Surrogate-model predictions for materials that may not exist (not first-principles results).

monoclinic Ti₂SO₁₀H₆ (C2/c, monoclinic), oxygen vacancy, under the most favorable growth conditions for the defect by ML-r²SCAN with HSE06 band edges (remark: further charges may be stable) => formation energy with Fermi level in mid gap 0.20 eV
lanthanum gallate/lead titanate heterojunction on a (001) CaSnO₃ substrate by an ML model of a dielectric-dependent hybrid with spin–orbit coupling (remark: this method failed a lab check) => electron barrier from the first layer into the second -2.07 eV
rhombohedral GaSi₄C₄N (R3m, rhombohedral) by ML-DFT (r2SCAN) => predicted band gap 2.08 eV
CaCrSiO5 (P21) by ML-r²SCAN+U => bulk modulus 115 GPa